Surrogate-model predictions

Crystal & Functional & Work of separation (WoS) [J m-2] \\
\hline
film of TiGa$_3$(101) on Mo$_3$Ge(110) & surrogate r2SCAN+rVV10 & 4.26 \\
film of tetrapalladium sulfide (110) on dinickel silicide (100) & surrogate r2SCAN+rVV10 & 4.22 \\